A fitted model's guesses for materials that may not exist (not calculations):

Ag2ZnI4 (silver tetraiodozincate) in I-4 by ML-r2SCAN => predicted hydrostatic deformation potential of the gap (dE_g/dlnV) -0.26 eV